{"formula": "NbFe2Au7", "sg": "C2/m", "xc": "ML-r²SCAN", "unscreened plasma energy (minimum over polarisation directions) [eV]": 2.78}
{"formula": "Sc4Mg3Zr", "sg": "P4/mmm", "xc": "ML-r²SCAN", "unscreened plasma energy (minimum over polarisation directions) [eV]": 1.83}
{"formula": "TiVSi2Sb2", "sg": "P4mm", "xc": "ML-r²SCAN", "unscreened plasma energy (minimum over polarisation directions) [eV]": 1.73}
{"formula": "ZrMo2B2", "sg": "C2/m", "xc": "ML-r²SCAN", "unscreened plasma energy (minimum over polarisation directions) [eV]": 2.94}
{"formula": "Mg14ZnSi", "sg": "Amm2", "xc": "ML-r²SCAN", "unscreened plasma energy (minimum over polarisation directions) [eV]": 4.93}
{"formula": "Mo8FeN5", "sg": "C2/m", "xc": "ML-r²SCAN", "unscreened plasma energy (minimum over polarisation directions) [eV]": 2.26}
{"formula": "Y2Rh12Ag7", "sg": "P-3", "xc": "ML-r²SCAN", "unscreened plasma energy (minimum over polarisation directions) [eV]": 2.34}
{"formula": "CuPdGa2", "sg": "P-6", "xc": "ML-r²SCAN", "unscreened plasma energy (minimum over polarisation directions) [eV]": 5.78}
{"formula": "Sr2Fe6Si3", "sg": "P-62m", "xc": "ML-r²SCAN", "unscreened plasma energy (minimum over polarisation directions) [eV]": 1.64}
{"formula": "La3GeTe2", "sg": "I4/mmm", "xc": "ML-r²SCAN+rVV10", "unscreened plasma energy (minimum over polarisation directions) [eV]": 2.96}
{"formula": "SrCo2Ga2P", "sg": "P4/mmm", "xc": "ML-r²SCAN", "unscreened plasma energy (minimum over polarisation directions) [eV]": 2.92}
{"formula": "Hf2BeNi4Rh2C4N2", "sg": "P3m1", "xc": "ML-r²SCAN", "unscreened plasma energy (minimum over polarisation directions) [eV]": 1.91}
{"formula": "CuHgSeS", "sg": "R3m", "xc": "ML-r²SCAN", "unscreened plasma energy (minimum over polarisation directions) [eV]": 2.73}
{"formula": "Ca2Mn2GeSi", "sg": "P4mm", "xc": "ML-r²SCAN", "unscreened plasma energy (minimum over polarisation directions) [eV]": 0.61}
{"formula": "Sr2Pd4Si3As", "sg": "P-4m2", "xc": "ML-r²SCAN", "unscreened plasma energy (minimum over polarisation directions) [eV]": 2.45}
{"formula": "Ca3La10Mg2Cu13", "sg": "Immm", "xc": "ML-r²SCAN", "unscreened plasma energy (minimum over polarisation directions) [eV]": 2.32}
{"formula": "Sc4Ir2PtZn", "sg": "R-3m", "xc": "ML-r²SCAN", "unscreened plasma energy (minimum over polarisation directions) [eV]": 4.24}
{"formula": "Rh2ZrAg2", "sg": "P4/mbm", "xc": "ML-r²SCAN", "unscreened plasma energy (minimum over polarisation directions) [eV]": 2.86}
{"formula": "Hf2MnAl", "sg": "P4/mmm", "xc": "ML-r²SCAN", "unscreened plasma energy (minimum over polarisation directions) [eV]": 2.27}
{"formula": "SrCaAl2Ga8Cu4", "sg": "R-3m", "xc": "ML-r²SCAN", "unscreened plasma energy (minimum over polarisation directions) [eV]": 3.28}
{"formula": "BaCa2Sc6In10", "sg": "P6/mmm", "xc": "ML-r²SCAN", "unscreened plasma energy (minimum over polarisation directions) [eV]": 2.54}
{"formula": "LiNi4Zn8", "sg": "I4/mmm", "xc": "ML-r²SCAN", "unscreened plasma energy (minimum over polarisation directions) [eV]": 4.82}
{"formula": "Zn3In7Ga4", "sg": "C2/m", "xc": "ML-r²SCAN", "unscreened plasma energy (minimum over polarisation directions) [eV]": 5.83}
{"formula": "NbVCTe2", "sg": "P3m1", "xc": "ML-r²SCAN+rVV10", "unscreened plasma energy (minimum over polarisation directions) [eV]": 0.79}
{"formula": "TbAg2Si2", "sg": "I4/mmm", "xc": "ML-r²SCAN", "unscreened plasma energy (minimum over polarisation directions) [eV]": 4.16}
{"formula": "Pr3Mg4Tl4", "sg": "Immm", "xc": "ML-r²SCAN", "unscreened plasma energy (minimum over polarisation directions) [eV]": 1.78}
{"formula": "Ti2GeIr", "sg": "Cmmm", "xc": "ML-r²SCAN", "unscreened plasma energy (minimum over polarisation directions) [eV]": 3.85}
{"formula": "MgRuSi4", "sg": "I4/mcm", "xc": "ML-r²SCAN", "unscreened plasma energy (minimum over polarisation directions) [eV]": 1.79}
{"formula": "Sm3ErSc3Ge", "sg": "P6_3/mmc", "xc": "ML-r²SCAN", "unscreened plasma energy (minimum over polarisation directions) [eV]": 1.60}
{"formula": "Er2Au2Ga", "sg": "P4/mbm", "xc": "ML-r²SCAN", "unscreened plasma energy (minimum over polarisation directions) [eV]": 3.49}
{"formula": "MgPd9Al2", "sg": "P4/mmm", "xc": "ML-r²SCAN", "unscreened plasma energy (minimum over polarisation directions) [eV]": 4.49}
{"formula": "SrRuGe", "sg": "P4/nmm", "xc": "ML-r²SCAN+rVV10", "unscreened plasma energy (minimum over polarisation directions) [eV]": 0.99}